According to ML-DD-RSH-CAM, Tb on Ag's site in Mn4Cu4Ag4Sn3GeSe16 (I-4) (remark: further charges may be stable; 4f levels left out) has a (0/+1) CTL above the VBM of 1.03 eV.